Learned estimates of DFT results for real and hypothetical materials:

* Rb4MgF6 in R-3c, interstitial Sc: an ML model of the study of a defect (r²SCAN, against HSE06's band edges) (remark: further charges may be stable) ΔH_f of the defect at E_F = E_VBM + E_g/2 in its most favorable growth limit -1.4 eV
* amorphous germanium niobium hafnium oxide (Ge0.48Nb0.39Hf0.13O2.195): ML-r²SCAN+rVV10 (remark: a learned potential made the glass) ΔE_form -2.4 eV/atom
* LuS(100)/rhombohedral GeTe(11-20) interface: ML-r²SCAN+rVV10 with HSE06 band edges (remark: this method failed a lab check) electron injection barrier 0.4 eV
* CaBiO3 in P21/c: ML-DFT-r2SCAN electron effective mass m* 0.6 m_e